Predictions of a model fitted to DFT (not first-principles results).

ML-r²SCAN+rVV10 gives amorphous Si33S54Te13 (remark: a learned potential made the glass) an average bond distance of 2.211 Å.